Estimated by a model fitted to DFT

ML-predicted HSE06 gives the Ti(Zn)-Inᵢ associate in InGaZnO₄ (P2/m, no. 10) (an ordered alloy) a binding energy (positive if they attract) (Ti_Zn(+2) + In_i(+1) + 2 e⁻ → Ti_Zn–In_i(+1)) of -0.07 eV. ML-HSE06 gives the Hf(Y)-Sb(Y) associate in cubic Y₂O₃ (remark: shallow levels aren't counted) a transition level above valence band (+3/+1) of 2.95 eV.